Estimated by a model fitted to DFT

## NiSb(10$\bar{1}$0) [P6$_3$/mmc]/PrB$_6$(111) [Pm$\bar{3}$m] interface
estimated r2SCAN+rVV10 results
work of separation: 0.9 J/m²

## MoP(10$\bar{1}$0) [P$\bar{6}$m2]/Ru$_2$Si(010) [Pnma] interface
estimated r2SCAN+rVV10 results
work of separation: 3.7 J/m²